Learned estimates of DFT results for known or invented materials (not simulated directly).

ML-r²SCAN+rVV10 with HSE06 band edges predicts that cubic TaN (100) on a RbPrSe$_2$ (0001) substrate (remark: this method failed a lab check; 4f levels left out) has a φ$_{Bn}$ of 2.32 eV.

ML-HSE06 gives F substituting for Se in In$_3$AlSe$_6$ [R-3, #148] (remark: further charges may be stable) a trap level E$_t$ − E$_v$ (+1/0) of 1.15 eV.

ML-r2SCAN predicts that La on amorphous Al2O3 (remark: a learned potential made the glass; this method failed a lab check) has an effective work function of 3.46 eV.

ML-r2SCAN predicts that a (010)-oriented surface of Al$_3$SiB$_9$Ir$_{15}$ [Ima2, #46] has a work function φ of 5.05 eV.

ML-r²SCAN+rVV10 gives glassy silicon barium oxynitride (Si$_{0.77}$Ba$_{0.23}$O$_{1.493}$N$_{0.185}$) (remark: a learned potential made the glass) a modulus of elasticity in tension of 65 GPa.

ML-r²SCAN with HSE06 band edges gives Nb2AlC on AlGaN2(10-10) (remark: this method failed a lab check) a φ$_{Bn}$ of 1.76 eV.

ML-r2SCAN predicts that ZnAg<sub>3</sub>B [Pm-3m] has a formation enthalpy of 0.25 eV per atom.

ML-r²SCAN+rVV10 gives AlSb (110) deposited on Co$_2$O (110) (Pn-3m) (remark: this method failed a lab check) an ideal work of separation of 2.01 J/m².

ML-r2SCAN gives a (110)-oriented surface of ThCuIn [F-43m, #216] a work function φ of 3.60 eV.

ML-r2SCAN gives a (112)-oriented surface of Cr$_3$FeCu$_6$Ni$_5$Ir$_3$ [I-4m2, #119] a work function φ of 4.73 eV.

ML-r2SCAN predicts that Y$_2$GeTe [R-3m, #166] has a compression modulus of 63 GPa.

ML-r2SCAN gives BaIn$_{11}$Ga [C2/m, #12] an intrinsic resistivity at 300 K of 38.3 μΩ·cm.

ML-r2SCAN gives VNi3 on InGaP2(110) an energy per unit interface area of 0.52 J/m².

ML-r2SCAN predicts that La3Bi2Te3 [P63/mcm] has a modulus of rigidity (G) of 23.0 GPa.

ML-r²SCAN+rVV10 predicts that CsPmBrCl$_6$ [P4$_2$/mmc, #131] has an electron effective mass m* of 8.4 m0.

ML-r²SCAN+rVV10 gives a (001)-oriented surface of Bi$_3$Sb$_5$Te$_2$Se$_7$S$_3$ [P2$_1$/m, #11] a VBM depth below vacuum of 5.65 eV.